# Approximate values from a learned model for real and hypothetical materials (not first-principles results)

InGaSb (50% In)–InAs heterointerface on a (001) In0.4375Ga0.5625Sb substrate / ML-HSE06 with spin–orbit coupling (remark: this method failed a lab check) / hole barrier from In0.5Ga0.5Sb into InAs: 0.4 eV